| crystal | space group | system | method | remark | result |
|---|---|---|---|---|---|
| Ra(H2AsO2)2(100) | C2/c | from the bulk band edges | ML-HSE06 | - | ionization potential 6.32 eV |
| La8Mn4Sb12As4Pd9Au3 | I-4m2 | - | ML-r2SCAN | - | plasma frequency 2.46 eV |
| Ba7Sc2MnIn4O18 | P-1 | - | ML-r²SCAN+U and HSE06 | - | electronic permittivity 4.33 |
| Zn2HgGeSe2S2 | Fmm2 | - | ML-r2SCAN | without LO-TO splitting | top optical phonon 330 cm⁻¹ |
| AgBeGaTe3 | P212121 | - | ML-r²SCAN+rVV10 | without LO-TO splitting | top optical phonon 474 cm⁻¹ |
| CsSrAsO3 | P3 | - | ML-r2SCAN | - | hole mass 3.5 m_e |
| Ti3GeO8 | I-42m | - | ML-r2SCAN | - | mean linear thermal expansion at 300 K 6.5 ppm/K |
| AgNiVO4 | P4_122 | - | ML-r²SCAN+rVV10 | - | estimated band gap 1.52 eV |
| BaAc2Al2TiO9 | Cmmm | - | ML-HSE06 | - | electronic permittivity 4.41 |
| NpCo2Ge2 | I422 | - | ML-r2SCAN | - | bulk modulus 115 GPa |
| La6Ru2Rh | C2/m | - | ML-r2SCAN | - | plasma frequency 2.82 eV |
| RuReO6 | R-3 | - | ML-r2SCAN | - | bulk modulus 63 GPa |
| La5Si5Cl3 | C2/m | - | ML-r²SCAN+rVV10 | - | plasma frequency 2.02 eV |
| junction between InAlAs (In fraction 0.8125) and AlGaAs (Al fraction 0.4375), pseudomorphic on AlAs(001) | - | - | ML-HSE06 + spin-orbit coupling | this method failed a lab check | electron barrier from the first layer into the second 0.71 eV |
| Zn2ScAlSeS4 | R3m | T = 300 K | ML-r²SCAN+rVV10 | - | isotopically pure lattice thermal conductivity 12.9 W/(m K) |
| melt-quenched amorphous PLaON (22.5 at.% P, 13.8 at.% La, 37.6 at.% O and 26.1 at.% N) | - | - | ML-r2SCAN | a learned potential made the glass | static dielectric constant 13.8 |